Estimates for ideal, clean interfaces

| Formula | Theory | Remark | Result |
|---|---|---|---|
| film of hexagonal NbN(10-10) on TaN(10-11) (P-62m) | surrogate r²SCAN+rVV10 | - | ideal work of separation (W_sep) 2.08 J m⁻² |
| Fm-3m KI(100) on P2/c InNbO4(010) | surrogate r²SCAN+rVV10 | - | ideal work of separation (W_sep) 0.71 J m⁻² |
| film of MoGe2(001) on ZrSe2(0001) | surrogate r²SCAN+rVV10 | this method failed a lab check: work of separation | ideal work of separation (W_sep) 0.89 J m⁻² |
| film of AgBr(111) on CaSO4(100) | surrogate r²SCAN+rVV10 | - | ideal work of separation (W_sep) 0.29 J m⁻² |
| film of YGa2(11-20) on Pt(111) | surrogate r²SCAN+rVV10 | - | ideal work of separation (W_sep) 4.24 J m⁻² |
| film of NdS(100) on LaAsTe(001) | surrogate r²SCAN+rVV10 | this method failed a lab check: work of separation | ideal work of separation (W_sep) 1.11 J m⁻² |
| Pm-3m TmAu(111) on Pm-3n Nb3Au(111) | surrogate r²SCAN+rVV10 | - | ideal work of separation (W_sep) 3.18 J m⁻² |
| film of MnS(100) on Ba2ZnSb2(010) | surrogate r²SCAN+rVV10 | - | ideal work of separation (W_sep) 0.72 J m⁻² |
| P-421c Pd4Se(100) on Pnma LaYO3(110) | surrogate r²SCAN+rVV10 | this method failed a lab check: work of separation | ideal work of separation (W_sep) 1.46 J m⁻² |
| film of Ba2In2O5(100) on RbTbS2(10-14) | surrogate r²SCAN+rVV10 | - | ideal work of separation (W_sep) 1.3 J m⁻² |
| film of Hf(10-11) on SnSe(010) (Cmcm) | surrogate r²SCAN+rVV10 | this method failed a lab check: work of separation | ideal work of separation (W_sep) 2.71 J m⁻² |
| Ta(110) deposited on TaB(111) | surrogate r²SCAN+rVV10 | this method has passed no lab check, and failed one on pairs that react | separation work 5.17 J m⁻² |